A fitted model's guesses:

Compound & Space group & System & Functional & Result \\
\hline
(012)-oriented monoclinic NiIrGe2 surface & P2_1/c & - & ML-RPBE & adsorption energy of H by RPBE -0.3 eV \\
(010)-oriented monoclinic Y5Se surface & Cm & - & ML-r²SCAN & adsorption energy of CH3 by r2SCAN -0.4 eV \\
NaNb2O4 & Cc & (130) surface & an ML model of the study of adsorption in HSE06+D4 (starting from r²SCAN+rVV10's structures) & adsorption energy of H by HSE06+D4 -0.8 eV \\
(211)-oriented tetragonal Cd2GeTe4 surface & P4_2/n & - & ML-BEEF-vdW, on RPBE's structures & adsorption energy of H by BEEF-vdW 0.5 eV \\
(110)-oriented tetragonal NaGaS2 surface & I-42d & - & an ML model of the study of adsorption in HSE06+D4 (starting from r²SCAN's structures) & adsorption energy of OH by HSE06+D4 1.0 eV \\
(001)-oriented monoclinic ScCoZn3 surface & P2_1/m & - & ML-RPBE & adsorption energy of Cl by RPBE -1.3 eV \\
NiTe7S8 & Pm & (10-1) surface & ML-r²SCAN & adsorption energy of S by r2SCAN 0.5 eV \\
(02-21)-oriented LiNbO3-type MnTiO3 surface & - & - & an ML model of the study of adsorption in HSE06+D4 (starting from r²SCAN's structures) & adsorption energy of H by HSE06+D4 0.0 eV \\
VMo6S8 & P1 & (100) surface & ML-RPBE & adsorption energy of O by RPBE -0.2 eV \\
(10-10)-oriented hexagonal MgSc surface & P6_3/mmc & - & ML-RPBE & adsorption energy of CO by RPBE -2.3 eV \\
(20-1)-oriented monoclinic SrCaZn2O4 surface & P2_1/m & - & ML-BEEF-vdW, on RPBE's structures & adsorption energy of O by BEEF-vdW 2.4 eV \\
(100)-oriented orthorhombic Al2FeBiSb2O9 surface & Pnma & - & ML-RPBE & adsorption energy of O by RPBE 2.2 eV \\
(001)-oriented monoclinic LiTaMo3N8 surface & Cc & - & ML-RPBE & adsorption energy of N by RPBE 1.3 eV \\
(102)-oriented tetragonal CoNiIr2 surface & P4/mmm & - & ML-r²SCAN & adsorption energy of C by r2SCAN 1.6 eV \\
(11-1)-oriented monoclinic TaWTe4 surface & Cm & - & an ML model of the study of adsorption in HSE06+D4 (starting from r²SCAN's structures) & adsorption energy of COOH by HSE06+D4 -0.7 eV \\
(110)-oriented cubic TiNiPtIn surface & F-43m & - & an ML model of the study of adsorption in HSE06+D4 (starting from r²SCAN's structures) & adsorption energy of H by HSE06+D4 -0.8 eV \\